According to ML-r2SCAN and r2SCAN+rVV10, AgBiO2 in P21/m has a low-frequency dielectric constant of 21.
According to ML-r2SCAN+rVV10, the (11-1) surface plane of C10H11N3O2S in Cc has a surface energy σ of 0.2 J/m².
According to ML-r2SCAN meta-GGA, GaTiTaO6 in Amm2 has an ε_inf of 5.3.
At the ML-HSE06 hybrid DFT level, Ca2SnGeTe4 in P2/m shows a predicted energy band gap of 1.6 eV.
At the ML-r2SCAN+rVV10 with HSE06 band edges level, the B2O3 (01−11)/Ru (0001) interface shows an electron Schottky barrier of 3.4 eV.
According to ML-r2SCAN+rVV10, the (001) surface plane of Ag3BiS4 in I-42m has a surface energy σ of 0.4 J/m².
At the ML-r2SCAN meta-GGA level, crystalline Ti3TaN4 on amorphous Al2O3 with 4.5 O/nm² between them (remark: a learned potential made the glass; this method failed a lab check) shows an eWF of 5.2 eV.
At the ML-r2SCAN+rVV10 level, ZnTeSbAs in I212121 (T/K = 300) shows an isotopically pure lattice thermal conductivity of 4 W m-1 K-1.
At the ML-RPBE level, the (10-10) surface plane of Np2Cu12P7 in P-6 shows an E_ads(N) from RPBE of -0.1 eV.
At the ML-HSE06 hybrid DFT level, the (001) surface plane of PbCrO(AsO3) in Pnma (from the bulk band edges) shows an IP of 6.2 eV.
At the ML-r2SCAN meta-GGA level, HfPdAu in Cmcm shows a predicted energy band gap of 0.0 eV.
At the ML-HSE06 hybrid DFT level, F_O in ordered Mg0.5Zn0.5O in Pmc21 (remark: further charges may be stable) shows a (1+/0) thermodynamic transition level above the valence band edge of 3.8 eV.
According to ML-r2SCAN meta-GGA, BaInON in Pca21 has a m_h of 1.3 m0.
According to ML-r2SCAN meta-GGA, RhAs on AlGaN2(0001) has an interface energy E_int of 1.4 J/m².
According to ML-r2SCAN meta-GGA, RhSn2 on InAlAs2(001) has an interface energy E_int of 0.9 J/m².
At the ML-r2SCAN with HSE06 band edges level, N_O in zirconium(IV) silicate in I41/a (remark: further charges may be stable) shows a (1+/0) thermodynamic transition level above the valence band edge of 1.4 eV.